strontium metavanadate (Pbcn, #60) (300 K) was studied in ML-r²SCAN, where its isotopically pure lattice thermal conductivity equals 2.67 W/(m K).

the junction between InGaP (6.25% In) and Zn$_{0.8125}$Cd$_{0.1875}$S$_{0.5625}$Te$_{0.4375}$ grown on GaAs(001) was studied in ML-HSE06 with spin–orbit coupling (remark: this method failed a lab check), where its hole barrier from the first layer into the second equals 0.05 eV.

The (101) surface of Mg$_{3}$BiSb$_{5}$ (I2$_{1}$2$_{1}$2$_{1}$, #24) was studied in ML-r²SCAN+rVV10, where its surface energy equals 0.50 J/m².

Within ML-r²SCAN, N solute in Au at 550 K is found to have a free energy of segregation to grain boundaries of -0.34 eV.

Cs3BaCd2F9 (P-3m1) was studied in ML-r²SCAN, where its hole mass equals 1.66 m_e.

Within ML-r²SCAN, Ba$_{3}$V$_{3}$Bi$_{4}$Ru$_{9}$O$_{37}$ (P1, #1) (temperature: 300) is found to have a mean lattice thermal conductivity with one isotope of each element at 300 K by the Boltzmann equation in r2SCAN of 2.14 W/(m K).

the junction between LaScO$_{3}$ and KTaO$_{3}$ grown on Ba$_{0.5}$Pb$_{0.5}$SnO$_{3}$(001) was studied in an ML model of a dielectric-dependent hybrid with spin–orbit coupling (remark: this method failed a lab check), where its electron barrier from the first layer into the second equals -2.40 eV.

Within ML-r²SCAN, the (0001) surface of Sr$_{2}$MgTi$_{2}$Pd (P3m1, #156) is found to have a work function of 2.81 eV.

Within ML-HSE06, on the structure from r²SCAN+U, FeAs$_{2}$O$_{6}$ (C2/m, #12) is found to have an electronic permittivity of 3.77.

Within ML-r²SCAN, La$_{4}$Ge$_{3}$Se$_{12}$ (R3c, #161) is found to have a shear modulus of 17.5 GPa.

Within ML-r²SCAN with HSE06 band edges, the H interstitial (H$_{i}$) in NaAg$_{3}$Se$_{2}$ (C2/m, #12) (growth conditions most conducive to defect formation) (remark: further charges may be stable) is found to have a formation energy with Fermi level in mid gap of 1.27 eV.

A neutral Ti-site vacancy (V$_{Ti}$) in Ti$_{8}$PdSn$_{2}$ (C2/m, #12) (Ti-rich chemical potentials) was studied in ML-r²SCAN, where its defect formation energy equals 1.27 eV.

the interface between YIr and diamond(111) was studied in ML-r²SCAN with HSE06 band edges (remark: this method failed a lab check), where its electron barrier equals 4.18 eV.

Within ML-r²SCAN, La$_{3}$Mg$_{2}$Ta$_{2}$NbO$_{14}$ (P2$_{1}$/c, #14) is found to have a hole mass of 5.2 m_e.

Ni$_{9}$Ge$_{4}$Zn$_{2}$ (I$\bar{4}$2m, #121) was studied in ML-r²SCAN, where its plasma frequency equals 3.40 eV.

The (001) surface of Cu4In2Nb (P4/nmm) was studied in ML-RPBE, where its adsorption energy of N by RPBE equals 1.10 eV.